Surrogate-model predictions for known or invented materials

When the (001) tetragonal DyCoGa$_5$ surface in P4/mmm is calculated with ML-DFT-r2SCAN, the specific surface energy is 1.24 J m⁻².
When Sr2Ni(AlO3)2 in Pccm is calculated with ML-r2SCAN+U, the conduction-band effective mass is 4.6 m₀.